Surrogate-model predictions

Calculations on F-43m BeS(100) on R-3 BaSnF6(01-12) with ML-predicted r2SCAN+rVV10 yield a work of separation per unit area of 1.01 J m-2.
With ML-predicted r2SCAN+rVV10, we obtain for P-3m1 HfSe2(0001) on Pnma BaH2(100) a work of separation per unit area of 0.41 J m-2.
Calculations on the Er(0001)/BiI3(0001) interface with ML-predicted r2SCAN+rVV10 (remark: this method failed a lab check: work of separation) yield a work of separation per unit area of 1.73 J m-2.
Calculations on rock salt-type NbC(001) covered by Bi(0001) with ML-predicted r2SCAN+rVV10 (remark: this method has passed no lab check, and failed one on pairs that react) yield an interface separation energy of 0.72 J m-2.
Calculations on the V2AlC(0001)/BiI3(01-12) interface with ML-predicted r2SCAN+rVV10 (remark: this method failed a lab check: work of separation) yield a work of separation per unit area of 2.23 J m-2.
With ML-predicted r2SCAN+rVV10, we obtain for Pnma NiGe(101) on Fm-3m Pt(111) a work of separation per unit area of 3.74 J m-2.
With ML-predicted r2SCAN+rVV10, we obtain for the Ti3Se4(10-10)/PtAl(110) interface a work of separation per unit area of 1.88 J m-2.
With ML-predicted r2SCAN+rVV10, we obtain for the LaOF(100)/Cu3TaSe4(110) interface a work of separation per unit area of 0.92 J m-2.
Calculations on the TiSi2(010) [Fddd]/ThN(111) interface with ML-predicted r2SCAN+rVV10 yield a work of separation per unit area of 2.75 J m-2.
Calculations on the PtCoO2(01-12)/Cu2SnTe3(010) interface with ML-predicted r2SCAN+rVV10 yield a work of separation per unit area of 1.22 J m-2.
Calculations on SiO2(100) (rutile type) covered by Y(0001) with ML-predicted r2SCAN+rVV10 (remark: this method failed a lab check: a work of adhesion's change between two substrates) yield an interface separation energy of 1.79 J m-2.
With ML-predicted r2SCAN+rVV10, we obtain for the OsAs2(101)/BaSnO3(100) interface a work of separation per unit area of 1.43 J m-2.
With ML-predicted r2SCAN+rVV10, we obtain for the Ir2P(110)/CoGe2(201) interface a work of separation per unit area of 3.2 J m-2.
With ML-predicted r2SCAN+rVV10, we obtain for the BaSiN2(010)/CaS(100) interface a work of separation per unit area of 0.36 J m-2.
Calculations on the Mo3Ge(110)/cubic CdS(110) interface with ML-predicted r2SCAN+rVV10 (remark: this method failed a lab check: work of separation) yield a work of separation per unit area of 2.33 J m-2.
Calculations on spinel-type MgAl2O4(001) covered by Ce(001) with ML-predicted r2SCAN+rVV10 (remark: this method failed a lab check: a work of adhesion's change between two substrates) yield an interface separation energy of 1.03 J m-2.
Calculations on the Pd(111)/Hf3Al3C5(0001) interface with ML-predicted r2SCAN+rVV10 yield a work of separation per unit area of 4.57 J m-2.
Calculations on the ScRh3(110)/cubic CdSe(110) interface with ML-predicted r2SCAN+rVV10 (remark: this method failed a lab check: work of separation) yield a work of separation per unit area of 1.97 J m-2.
Calculations on the NaErS2(0001)/hexagonal CdSe(11-20) interface with ML-predicted r2SCAN+rVV10 yield a work of separation per unit area of 0.31 J m-2.
With ML-predicted r2SCAN+rVV10, we obtain for the Al(100)/PdTe(0001) interface a work of separation per unit area of 2.99 J m-2.
With ML-predicted r2SCAN+rVV10, we obtain for Pb(001) on HfSiO4(101) (zircon structure) (remark: this method failed a lab check: a work of adhesion's change between two substrates) an interface separation energy of 0.67 J m-2.
Calculations on the SrMg(100)/RhSi(100) interface with ML-predicted r2SCAN+rVV10 yield a work of separation per unit area of 2.27 J m-2.
With ML-predicted r2SCAN+rVV10, we obtain for Pm-3m TbZn(110) on C2/c LiTa3O8(110) (remark: this method failed a lab check: work of separation) a work of separation per unit area of 2.01 J m-2.
With ML-predicted r2SCAN+rVV10, we obtain for the SrPd5(10-10)/BaMgF4(010) interface (remark: this method failed a lab check: work of separation) a work of separation per unit area of 0.57 J m-2.